Surrogate-model predictions

[estimated r2SCAN+rVV10] I4/m Nb5Se4(110) on Fm-3m Cs2PtCl6(100) (remark: this method failed a lab check: work of separation): work of separation = 0.3 J/m²
[estimated r2SCAN+rVV10] Pt(111) deposited on AlB2-type YSi2(11-20): work of separation = 3.8 J/m²
[estimated r2SCAN+rVV10] IrGe(001) deposited on AlB2(0001): work of separation = 3.3 J/m²
[estimated r2SCAN+rVV10] Mg(0001) deposited on Mg2Sn(110) (remark: this method failed a lab check: work of separation): work of separation = 1 J/m²
[estimated r2SCAN+rVV10] Pd4S(001) deposited on Nb3Te(100): work of separation = 4.7 J/m²
[estimated r2SCAN+rVV10] Ta3Al2C(100) deposited on Cs2TeCl6(110) (remark: this method failed a lab check: work of separation): work of separation = 1.4 J/m²
[estimated r2SCAN+rVV10] Ta2Se(001) deposited on WN(0001): work of separation = 1.5 J/m²
[estimated r2SCAN+rVV10] V3Sb(100) deposited on BAs(100) (remark: this method failed a lab check: work of separation): work of separation = 3.7 J/m²
[estimated r2SCAN+rVV10] CaZn2P2(10-11) deposited on K2HgO2(001): work of separation = 0.5 J/m²
[estimated r2SCAN+rVV10] TaN(10-11) [P-62m] deposited on Ta2B(211): work of separation = 4.2 J/m²
[estimated r2SCAN+rVV10] RuB2(110) deposited on SrCN2(01-12) (remark: this method failed a lab check: work of separation): work of separation = 1.5 J/m²
[estimated r2SCAN+rVV10] Fm-3m Co2MnSn(110) on Ia-3 In2O3(110) (remark: this method failed a lab check: work of separation): work of separation = 2 J/m²